Machine-learning estimates, not calculations

When Fddd TiGe2(111) on Pm-3n V3Ge(100) is calculated with surrogate r²SCAN+rVV10, the work per unit area to separate the interface into two free surfaces is 3.33 J m⁻². We ran surrogate r²SCAN+rVV10 on Pm-3m YbPd(110) on I4/mmm Tb2O2Te(101) (remark: this method failed a lab check: work of separation) and found that its work per unit area to separate the interface into two free surfaces is 1.35 J m⁻². When Fm-3m KCl(100) on Fm-3m Rb2SnCl6(100) is calculated with surrogate r²SCAN+rVV10, the work per unit area to separate the interface into two free surfaces is 0.15 J m⁻². We ran surrogate r²SCAN+rVV10 on Pm-3m ErMg(110) on P6/mmm TiB2(0001) and found that its work per unit area to separate the interface into two free surfaces is 4.26 J m⁻². We ran surrogate r²SCAN+rVV10 on P63mc PbI2(0001) [4H polytype] on P63/mmc GaS(0001) and found that its work per unit area to separate the interface into two free surfaces is 0.15 J m⁻². We ran surrogate r²SCAN+rVV10 on P63/mmc Pt2Si3(0001) on P4/nmm LaOF(101) (remark: this method failed a lab check: work of separation) and found that its work per unit area to separate the interface into two free surfaces is 1.52 J m⁻². When Li(110) in contact with TaN(10−11) (ε-TaN structure) is calculated with surrogate r²SCAN+rVV10 (remark: this method has passed no lab check, and failed one on pairs that react), the reversible work per unit area to separate the interface into two free surfaces is 2.32 J m⁻². When R3m KNO3(11-20) on I4/mmm Na4OI2(001) is calculated with surrogate r²SCAN+rVV10, the work per unit area to separate the interface into two free surfaces is 0.22 J m⁻². We ran surrogate r²SCAN+rVV10 on Fm-3m ScSe(100) on Fm-3m TiC(100) and found that its work per unit area to separate the interface into two free surfaces is 1.42 J m⁻². We ran surrogate r²SCAN+rVV10 on P6422 TaSi2(10-11) on Pnma SnS(100) (remark: this method failed a lab check: work of separation) and found that its work per unit area to separate the interface into two free surfaces is 1.04 J m⁻². We ran surrogate r²SCAN+rVV10 on I4/mcm W5Si3(110) on Fm-3m PrH2(110) and found that its work per unit area to separate the interface into two free surfaces is 2.34 J m⁻². When C2/m TaAs2(20-1) on Fd-3m MgCu2(100) is calculated with surrogate r²SCAN+rVV10, the work per unit area to separate the interface into two free surfaces is 2.2 J m⁻². When I4/mcm Ta5Ge3(110) on P63/mmc Zn(10-10) is calculated with surrogate r²SCAN+rVV10, the work per unit area to separate the interface into two free surfaces is 3.19 J m⁻². We ran surrogate r²SCAN+rVV10 on I4/m Ti4O5(001) on P63/mmc BaNiO3(11-20) (remark: this method failed a lab check: work of separation) and found that its work per unit area to separate the interface into two free surfaces is 2.73 J m⁻². We ran surrogate r²SCAN+rVV10 on I-42d CdSnP2(101) on Pm-3m BaSnO3(110) and found that its work per unit area to separate the interface into two free surfaces is 1.19 J m⁻². We ran surrogate r²SCAN+rVV10 on In(101) in contact with SiO2(100) (rutile structure) (remark: this method failed a lab check: a work of adhesion's change between two substrates) and found that its reversible work per unit area to separate the interface into two free surfaces is 0.33 J m⁻². When Pnma Ni2Si(101) on Cmcm TaB(111) is calculated with surrogate r²SCAN+rVV10, the work per unit area to separate the interface into two free surfaces is 4.66 J m⁻². When Fd-3m MgAl2O4(100) on Pnnm FeP2(101) is calculated with surrogate r²SCAN+rVV10, the work per unit area to separate the interface into two free surfaces is 1.74 J m⁻². When P-3m1 NiTe2(0001) on P-4m2 InGaAs2(100) [zincblende (110)] is calculated with surrogate r²SCAN+rVV10 (remark: this method failed a lab check: work of separation), the work per unit area to separate the interface into two free surfaces is 0.43 J m⁻². When P-3m1 SiTe2(0001) on P42/mbc SeO2(100) is calculated with surrogate r²SCAN+rVV10 (remark: this method failed a lab check: work of separation), the work per unit area to separate the interface into two free surfaces is 0.19 J m⁻². When P4/mmm MnGa(001) on I4/mmm Ca4Sb2O(001) is calculated with surrogate r²SCAN+rVV10 (remark: this method failed a lab check: work of separation), the work per unit area to separate the interface into two free surfaces is 1.09 J m⁻². When P4/mbm Mo3B2(201) on I4/mcm RbN3(112) is calculated with surrogate r²SCAN+rVV10 (remark: this method failed a lab check: work of separation), the work per unit area to separate the interface into two free surfaces is 0.94 J m⁻². We ran surrogate r²SCAN+rVV10 on Fm-3m LaTe(100) on Cmm2 V2MoO8(010) (remark: this method failed a lab check: work of separation) and found that its work per unit area to separate the interface into two free surfaces is 2.8 J m⁻². We ran surrogate r²SCAN+rVV10 on Ti(0001) in contact with Al2O3(0001) (corundum structure) (remark: this method failed a lab check: a work of adhesion's change between two substrates) and found that its reversible work per unit area to separate the interface into two free surfaces is 2.1 J m⁻². When R-3m Sb2Te3(0001) on Pnma K2SO4(001) is calculated with surrogate r²SCAN+rVV10, the work per unit area to separate the interface into two free surfaces is 0.2 J m⁻². We ran surrogate r²SCAN+rVV10 on P63/mmc Ta2GaC(0001) on I41/amd CaCrO4(110) (remark: this method failed a lab check: work of separation) and found that its work per unit area to separate the interface into two free surfaces is 2.7 J m⁻². We ran surrogate r²SCAN+rVV10 on Fm-3m TaC(100) on Fd-3m Bi2Ru2O7(100) and found that its work per unit area to separate the interface into two free surfaces is 1.94 J m⁻². When Pnnm Pd2B(110) on P42/mnm TaO2(100) is calculated with surrogate r²SCAN+rVV10, the work per unit area to separate the interface into two free surfaces is 0.95 J m⁻². When P-6m2 WN(0001) on I23 Bi12GeO20(100) is calculated with surrogate r²SCAN+rVV10 (remark: this method failed a lab check: work of separation), the work per unit area to separate the interface into two free surfaces is 2.69 J m⁻². When Pnma LaBO3(101) on I4/mmm SrO2(001) is calculated with surrogate r²SCAN+rVV10, the work per unit area to separate the interface into two free surfaces is 0.62 J m⁻². When Cu(111) in contact with PbWO4(001) (scheelite type) is calculated with surrogate r²SCAN+rVV10 (remark: this method failed a lab check: a work of adhesion's change between two substrates), the reversible work per unit area to separate the interface into two free surfaces is 0.8 J m⁻². We ran surrogate r²SCAN+rVV10 on Cr(110) in contact with B-terminated TaB2(0001) (aluminium diboride type) (remark: this method has passed no lab check, and failed one on pairs that react) and found that its reversible work per unit area to separate the interface into two free surfaces is 4.65 J m⁻².